| Compound | Space group | Theory | Remark | Estimated energy band gap [eV] |
|---|---|---|---|---|
| Cs1 S1 Te1 Y1 | P21/m | ML-HSE06 | - | 2.05 |
| C13H9ZnNO5 | C2/c | ML-HSE06 | - | 4.16 |
| Mg1 O10 Pb1 Sm2 W1 | P312 | ML-DD-RSH-CAM with spin-orbit coupling | 4f levels left out | 4.01 |
| NaCdGaAs2 (sodium cadmium gallium arsenide) | P2/m | an ML model of an optimally tuned hybrid with spin-orbit coupling | - | 0.70 |
| B1 Mg3 O4 Rb5 Se2 | R-3 | ML-HSE06 | - | 2.31 |
| Bi1 O18 Sb6 Y1 | P1 | ML-HSE06 | - | 3.19 |
| C14H12O8S | P-1 | an ML model of an optimally tuned hybrid | - | 5.36 |
| Cs1 O4 Sr1 | I41/amd | ML-HSE06 | - | 0.04 |